## TiPt2Sn3 in Pn-3m, (111) surface
ML-RPBE results
ΔE_H (RPBE): -0.18 eV

## rhombohedral GeLi6Sb6SnTe14(10-11) surface in R3
ML-RPBE results
ΔE_C (RPBE): 4.49 eV

## orthorhombic Co5CuHf6(123) surface in Immm
an ML model of the study of adsorption in HSE06+D4 (starting from r2SCAN's structures) results
energy of adsorption of sulfur from D4-corrected HSE06: -3.53 eV

## monoclinic Ag2Ba2S3(10-1) surface in C2/m
an ML model of the study of adsorption in HSE06 (starting from r2SCAN's structures) results
ΔE_H* (HSE06): 1.04 eV

## Nb2ScRu in Fm-3m, (110) surface
an ML model of the study of adsorption in HSE06 (starting from r2SCAN's structures) results
ΔE_H* (HSE06): -1.11 eV

## monoclinic O7Sm2Ti2(001) surface in P21
an ML model of the study of adsorption in HSE06 (starting from r2SCAN's structures) results
E_ads of OH (HSE06): 1.87 eV

## Sr4Pa12Ag3Ru4O42 in P21/m, (10-1) surface
ML-RPBE results
ΔE_C (RPBE): 3.31 eV

## hexagonal BHf9V4(10-10) surface in P63/mmc
ML-RPBE results
ΔE_O (RPBE): -3.32 eV

## cubic C3Ga2P(110) surface in P4132
an ML model of the study of adsorption in HSE06 (starting from r2SCAN's structures) results
ΔE_O* (HSE06): 0.13 eV

## orthorhombic CrGeTm(210) surface in Pnma
ML-RPBE results
ΔE_H (RPBE): -0.74 eV

## monoclinic Ga2La2Mg3(11-1) surface in C2/m
an ML model of the study of adsorption in HSE06+D4 (starting from r2SCAN's structures) results
energy of adsorption of nitrogen from D4-corrected HSE06: -1.80 eV

## tetragonal Co8HoRh4(100) surface in I4/mmm
ML-DFT-r2SCAN results
N adsorption energy (r2SCAN): -0.96 eV

## orthorhombic In3Lu(041) surface in Cmcm
an ML model of the study of adsorption in HSE06 (starting from r2SCAN's structures) results
ΔE_H* (HSE06): -0.16 eV

## orthorhombic Hf2Mn3Si(010) surface in Cmcm
ML-RPBE results
ΔE_C (RPBE): 0.74 eV

## orthorhombic CaPPt(120) surface in Pmn21
ML-DFT-r2SCAN results
CO adsorption energy (r2SCAN): -1.42 eV

## orthorhombic C2TiU2(010) surface in Cmce
ML-RPBE results
adsorption energy of OOH calculated with the RPBE functional: 1.83 eV